According to ML-HSE06 hybrid DFT, CaGa2MoO6 [C2/c, no. 15] has a predicted band gap of 2.0 eV. According to ML-GGA-PBEsol, the (001) surface of TiGeAs [P4/nmm] has a surface energy of 1.0 J/m². According to ML-r2SCAN meta-GGA, AlGeIrPb [Cmc21] has a shear modulus of 39 GPa. According to ML-r2SCAN meta-GGA, Sc3Mn2 [R-3m] has a shear modulus of 35 GPa. At the ML-HSE06 with spin–orbit coupling level, GaAs/In0.6875Al0.3125As on In0.4375Al0.5625As(001) (remark: this method failed a lab check) shows an electron barrier from the first layer into the second of 0.0 eV. At the ML model of the study of a defect (r²SCAN, against HSE06's band edges) level, the H_i defect in BiAlO3 [R3c, no. 161] (remark: further charges may be stable) shows a defect's formation energy in mid-gap, under the growth that favours it of 1.0 eV. According to ML-r2SCAN meta-GGA, ZrC4Sb4 [P4/mbm, no. 127] has a predicted band gap of 0.0 eV. According to ML-r2SCAN meta-GGA, a dilute Sn solute in Rh [Fm-3m] has a heat of solution from its element of -0.7 eV. According to ML-r²SCAN+rVV10, hexagonal cadmium sulfide (11-20)/hexagonal vanadium diboride (10-11) (remark: this method failed a lab check) has a work of separation of 1.0 J/m². According to ML-r²SCAN+rVV10 with HSE06 band edges, cubic Laves phase NdMg2(100) deposited on C-type lutetium pyrosilicate (110) (remark: this method failed a lab check; 4f levels left out) has an electron barrier of 1.3 eV. According to ML-r²SCAN with HSE06 band edges, gallium nitride (0001) covered by Nb3Ga2 (remark: this method failed a lab check) has an electron barrier of 0.8 eV. At the ML-r²SCAN+rVV10 level, a-Ge19Si41Se40 (at.%) (remark: a learned potential made the glass) shows a formation energy of -0.1 eV/atom. At the ML model of the study of a defect (r²SCAN, against HSE06's band edges) level, the Mn_Ge defect in Sc2GeO5 [C2/c, no. 15] (remark: further charges may be stable) shows a defect's formation energy in mid-gap, under the growth that favours it of 0.9 eV. According to ML-HSE06 hybrid DFT, the Cl_O defect in ordered Mg0.75Zn0.25O [P4/mmm, no. 123] (remark: further charges may be stable) has a transition level above valence band (+1/0) of 4.5 eV. According to ML-r²SCAN+rVV10 with HSE06 band edges, the Va_Se defect in CaBi2Se4 [Imma, no. 74] (in the growth that favours it most) (remark: further charges may be stable) has a formation energy with Fermi level in mid gap of 1.0 eV. At the ML-r²SCAN+rVV10 level, 1L MoSi2N4 contacted by Pt3Sn(111) shows a unrelaxed work of separation of 0.5 J/m².